A fitted model's guesses for real and hypothetical materials (not simulated directly):

Ga8SbP2PdSe4 (space group P2/m) | ML-r2SCAN+rVV10 | formation energy -0.46 eV per atom
Ni₂Pd₁₁P₂(001) surface (space group C2/m) | ML-r²SCAN | surface energy 1.45 J/m²
TiAs₂(110) surface (space group Pnnm) | an ML model of the study of adsorption in HSE06+D4 (starting from r2SCAN's structures) | adsorption energy of OH by HSE06+D4 -0.96 eV
RuAl(110) on RhSi(001) (FeSi structure) | ML-r2SCAN+rVV10 (remark: this method failed a lab check) | work of separation 3.69 J/m²
β-(AlₓGa₁₋ₓ)₂O₃ (x = 0.75)/β-AlInₓGa₁₋ₓO₃ (x = 0.25) heterojunction, (010) orientation, at the in-plane lattice constant of β-Ga₂O₃ | an ML model of a dielectric-dependent hybrid with spin–orbit coupling (remark: this method failed a lab check) | hole barrier from the first layer into the second -0.04 eV
RePClF₅ (space group P2₁/m) | ML-r2SCAN+rVV10 | electron effective mass 19.5 electron masses
CaGd4Ge3SO15 (space group I41/amd) | ML-r²SCAN | bulk modulus 142 GPa
Ti₂WO₇ (space group C2/m) | ML-r2SCAN+rVV10 | hole mass 3.14 m_e
C₁₃H₁₁NSP (space group P1̄) | ML-r2SCAN+rVV10 | estimated band gap 2.68 eV
amorphous 69.3SiO₂–18.3B₂O₃–12.4Al₂O₃ (mol%) | ML-r2SCAN with HSE06's shift (remark: a learned potential made the glass; this method failed a lab check) | estimated Tauc gap 7.31 eV
CaMn(SO₄)₂ (space group C2/m) | ML-r2SCAN+U | bulk modulus 61 GPa
Ba₃Tl₂P₄ (space group Pnnm), Pb_Tl | ML-HSE (remark: further charges may be stable) | transition level above valence band (0/-1) 0.58 eV
GaAs₁₋ₓPₓ (x = 0.5)/Al₀.₆₈₇₅Ga₀.₃₁₂₅As₀.₀₆₂₅P₀.₉₃₇₅ heterojunction, (001) orientation, at the in-plane lattice constant of GaAs | ML-HSE06 with spin–orbit coupling (remark: this method failed a lab check) | electron barrier from the first layer into the second -0.42 eV
KNbₓSb₁₋ₓO₃ (x = 0.5)/SrZrₓSn₁₋ₓO₃ (x = 0.75) heterojunction, (001) orientation, at the in-plane lattice constant of LaInO₃ | an ML model of a dielectric-dependent hybrid with spin–orbit coupling (remark: this method failed a lab check) | hole barrier from the first layer into the second 0.32 eV
a-As₂₈Si₂₁Ga₅₁ | ML-r2SCAN+D3 (remark: a learned potential made the glass) | estimated gap without tail states 1.70 eV
SnVO2 (space group R-3m) | ML-r²SCAN | estimated band gap 0.00 eV
BiSc0.5Al0.5O3/Bi0.5La0.5ScO3 heterojunction, pseudomorphic on LaScO3(001) | an ML model of a dielectric-dependent hybrid with spin–orbit coupling (remark: this method failed a lab check) | hole barrier from the first layer into the second -0.07 eV
B₆As (space group R3̄m), C_As, growth conditions most conducive to defect formation | ML-r2SCAN with HSE06 band edges (remark: further charges may be stable) | formation energy with Fermi level in mid gap 1.13 eV
TiTa2Nb5 (space group Cmmm) | ML-r²SCAN | plasma frequency 6.44 eV
Li₂Si(001) surface (space group I4/mmm) | ML-r²SCAN | surface energy 0.53 J/m²
Os(101̄0) contact to single-layer SnSe | ML-r2SCAN+rVV10 with HSE06 band edges (remark: this method failed a lab check) | electron barrier 0.55 eV
Pd₅Sn(100) surface (space group Cmmm) | an ML model of the study of adsorption in HSE06+D4 (starting from r2SCAN+rVV10's structures) | adsorption energy of CO by HSE06+D4 -1.92 eV
Mg2CdS3 (space group Cmc21) | ML-DD-r2SCANH with spin-orbit coupling | estimated band gap 4.59 eV
TiGeO₄ (space group Cmmm) | ML-r²SCAN | electronic permittivity by r2SCAN 5.36